Estimates from a network trained on simulations for possibly hypothetical materials (not first-principles results):

ML-r2SCAN+rVV10 with HSE06 band edges run on zircon-type HfSiO4(101)/cubic Si(110) heterostructure finished: valence-band offset (film minus the substrate) = -3.22 eV
ML-r2SCAN+rVV10 with HSE06 band edges run on P4mm BaTiO3(100) on Cmc21 Si2N2O(100) finished: valence-band offset (film minus the substrate) = 0.94 eV
ML-r2SCAN+rVV10 with HSE06 band edges run on monoclinic As2Se3(010)/tetragonal CuGaSe2(103) heterostructure finished: valence-band offset (film minus the substrate) = -0.54 eV
ML-r2SCAN+rVV10 with HSE06 band edges run on 4H SiC(10-10)/rhombohedral AgScO2(0001) heterostructure finished: valence-band offset (film minus the substrate) = -0.35 eV
ML-r2SCAN+rVV10 with HSE06 band edges run on orthorhombic perovskite BaTiO3(100)/trigonal CaMg2N2(0001) heterostructure finished: valence-band offset (film minus the substrate) = -2.19 eV
ML-r2SCAN+rVV10 with HSE06 band edges run on hexagonal PrBr3(10-10)/hexagonal WSe2(0001) heterostructure (remark: 4f levels left out) finished: valence-band offset (film minus the substrate) = -2.71 eV
ML-r2SCAN+rVV10 with HSE06 band edges run on orthorhombic InBr(010)/cubic GaAs(100) heterostructure, lattice match 2 finished: valence-band offset (film minus the substrate) = -0.35 eV
ML-r2SCAN+rVV10 with HSE06 band edges run on orthorhombic PdSe2(001)/cubic ZnS(110) heterostructure, lattice match 2 finished: valence-band offset (film minus the substrate) = 1.46 eV
ML-r2SCAN+rVV10 with HSE06 band edges run on tetragonal AgTaF6(110)/cuprite Cu2O(110) heterostructure, lattice match 2 finished: valence-band offset (film minus the substrate) = -2.29 eV
ML-r2SCAN+rVV10 with HSE06 band edges run on tetragonal Sr4P2O(001)/cubic HgF2(111) heterostructure finished: valence-band offset (film minus the substrate) = 2.37 eV
ML-r2SCAN+rVV10 with HSE06 band edges run on cubic Mg2Sn(111)/monoclinic Ga2O3(100) heterostructure finished: valence-band offset (film minus the substrate) = 4.36 eV
ML-r2SCAN+rVV10 with HSE06 band edges run on cubic NaBr(100)/orthorhombic GeS(100) heterostructure, lattice match 2 finished: valence-band offset (film minus the substrate) = -1.79 eV
ML-r2SCAN+rVV10 with HSE06 band edges run on hexagonal CdSe(10-10)/orthorhombic Y3TaO7(100) heterostructure finished: valence-band offset (film minus the substrate) = 1.43 eV
ML-r2SCAN+rVV10 with HSE06 band edges run on tetragonal SrTiN2(001)/tetragonal CuInSe2(110) heterostructure finished: valence-band offset (film minus the substrate) = -0.07 eV
ML-r2SCAN+rVV10 with HSE06 band edges run on orthorhombic CaZrO3(100)/orthorhombic Cs2P3(001) heterostructure finished: valence-band offset (film minus the substrate) = -4.70 eV
ML-r2SCAN+rVV10 with HSE06 band edges run on tetragonal SnO(001)/1:2 ordered perovskite Ba3MgNb2O9(01-11) heterostructure finished: valence-band offset (film minus the substrate) = 2.70 eV
ML-r2SCAN+rVV10 with HSE06 band edges run on rhombohedral MgTiO3(0001)/rhombohedral Al2O3(0001) heterostructure, lattice match 2 finished: valence-band offset (film minus the substrate) = -0.62 eV
ML-r2SCAN+rVV10 with HSE06 band edges run on P42/mnm MgF2(100) on R-3c RhF3(0001) finished: valence-band offset (film minus the substrate) = -3.12 eV
ML-r2SCAN+rVV10 with HSE06 band edges run on orthorhombic Sb2S3(100)/tetragonal CaHI(001) heterostructure finished: valence-band offset (film minus the substrate) = 0.96 eV
ML-r2SCAN+rVV10 with HSE06 band edges run on orthorhombic BaZnF4(010)/tetragonal AlGaAs2(100) [zincblende (110)] heterostructure finished: valence-band offset (film minus the substrate) = -5.50 eV
ML-r2SCAN+rVV10 with HSE06 band edges run on rhombohedral NaScO2(0001)/tetragonal CuInSe2(101) heterostructure finished: valence-band offset (film minus the substrate) = 0.05 eV
ML-r2SCAN+rVV10 with HSE06 band edges run on rhombohedral AgScO2(11-20)/cubic SrO(100) heterostructure finished: valence-band offset (film minus the substrate) = 0.64 eV
ML-r2SCAN+rVV10 with HSE06 band edges run on I-42d ZnSnAs2(110) on I41/a BaWO4(001) finished: valence-band offset (film minus the substrate) = 3.92 eV
ML-r2SCAN+rVV10 with HSE06 band edges run on tetragonal Sr4As2O(001)/cubic Si(110) heterostructure, lattice match 2 finished: valence-band offset (film minus the substrate) = -0.63 eV